Estimates for ideal, clean interfaces

Task: estimate the ML-r2SCAN+rVV10 result for a P6/mmm YbSi$_{2}$ (11$\bar{2}$1)/Cmcm InI (001) junction (remark: this method failed a lab check: work of separation).
Answer: W$_{sep}$ 0.82 J/m^2